Predictions of a model fitted to DFT for known or invented materials (not first-principles results):

| Formula | Symmetry | System | Theory | Remark | Result |
|---|---|---|---|---|---|
| Co(0001) on BaF2(110) | - | - | ML-r2SCAN+rVV10 with HSE06 band edges | - | electron barrier 3.56 eV |
| MnHfTiO6 | P42nm | - | ML-r2SCAN+U | - | formation energy -2.97 eV/atom |
| Pt2Ga3/CdZnTe2(110) Schottky contact | - | - | ML-DFT (r2SCAN) | - | interface energy 0.78 J/m² |
| Cu(111) on YPO4(100) (zircon structure) | - | - | ML-r2SCAN+rVV10 with HSE06 band edges | - | electron barrier 3.64 eV |
| Pm-3m YB6(111) on Cmc21 K2S3(010) | - | - | ML-r2SCAN+rVV10 | this method failed a lab check | work of separation 0.82 J/m² |
| crystalline Mg3WN4/amorphous ZrO2 gate stack | - | - | ML-DFT (r2SCAN) | a learned potential made the glass; this method failed a lab check | effective work function 3.77 eV |
| Lu/ZnTe(001) Schottky contact | - | - | ML-DFT (r2SCAN) | - | interface energy -1.53 J/m² |
| Ca9As2Se6 | Cmcm | - | ML-r2SCAN+rVV10 | without LO-TO splitting | highest zone-center phonon 273 cm-1 |
| amorphous silicon-tellurium-selenium (16 at.% Si, 8 at.% Te and 76 at.% Se) | - | - | ML-DFT (r2SCAN) | a learned potential made the glass | static dielectric constant 8.3 |
| TiGeF6 | P1 | - | ML-DFT (r2SCAN) | - | electronic permittivity 2.69 |
| Y5Al3N4 | P4/mbm | - | ML-DFT (r2SCAN) | - | resistivity at 300 K 61 μΩ cm |
| amorphous Pb52Hf33La15 oxide | - | - | ML-r2SCAN+rVV10 | a learned potential made the glass | formation energy -2.61 eV/atom |
| VGaIr6 | Fmmm | - | ML-DFT (r2SCAN) | - | plasma frequency 4.25 eV |
| 1L-GeS on a Ru(0001) electrode | - | - | ML-r2SCAN+rVV10 | - | unrelaxed work of separation 2.50 J/m² |
| Li2MnFe4Ge4Ir4 | P3m1 | (0001) surface | ML-DFT (r2SCAN) | - | work function 3.25 eV |
| Zr2Cu9Ni3PS13 | C2/m | - | ML-DFT (r2SCAN) | - | shear modulus 32.3 GPa |
| ScTeI7 | C2/m | - | ML-r2SCAN and r2SCAN+rVV10 | - | electronic permittivity 6.23 |
| Ba3Ir/amorphous SiO2 gate stack | - | - | ML-DFT (r2SCAN) | a learned potential made the glass; this method failed a lab check | effective work function 2.79 eV |
| amorphous Zr22.7Ga8.9Y3.9O64.5 | - | - | ML-r2SCAN+rVV10 | a learned potential made the glass | density 5.39 g/cm³ |
| Zr10Ge4N3 | I4/mmm | - | ML-DFT (r2SCAN) | - | predicted band gap 0.00 eV |
| Al0.6875Ga0.3125P0.625Sb0.375/Hg0.125Zn0.6875Cd0.1875S on GaAs(001) | - | - | ML-HSE06 + SOC | this method failed a lab check | hole barrier from the first layer into the second 1.41 eV |
| Na3Cd2RuO6 | C2/m | (110) face | ML-DFT (r2SCAN) | - | ionization potential 4.05 eV |
| SmMoN3 | R3c | for T = 300 K | ML-DFT (r2SCAN) | - | isotopically pure lattice thermal conductivity 5.9 W/(m K) |
| orthorhombic NiSi(111) deposited on rhombohedral Ba2BiSbO6(11-20) | - | - | ML-r2SCAN+rVV10 with HSE06 band edges | this method failed a lab check | electron barrier 1.00 eV |
| Ga2Ge5Te7Se | P-421m | - | ML-r2SCAN+rVV10 | - | bulk modulus 30.0 GPa |
| amorphous Si53Al33Ca14 oxide | - | - | ML-r2SCAN+rVV10 | a learned potential made the glass | formation energy -3.11 eV/atom |
| MgWO4 | P2/c | fluorine dopant on an oxygen site | ML-r2SCAN with HSE06 band edges | further charges may be stable | transition level above valence band (0/-1) 4.49 eV |
| TiO2 | P21/c | tin interstitial, growth conditions most conducive to defect formation | ML-r2SCAN with HSE06 band edges | further charges may be stable | formation energy with Fermi level in mid gap 2.58 eV |
| TiGe2Se4 | Pbam | - | ML-r2SCAN+rVV10 | - | predicted band gap 0.22 eV |
| amorphous As14S86 | - | - | ML-r2SCAN with HSE06's shift | a learned potential made the glass; this method failed a lab check | predicted Tauc gap 2.34 eV |
| CuSbAl2 | Cmcm | - | ML-DFT (r2SCAN) | - | plasma frequency 4.59 eV |
| CrB on H-terminated diamond(001) | - | - | ML-r2SCAN with HSE06 band edges | this method failed a lab check | electron barrier 4.91 eV |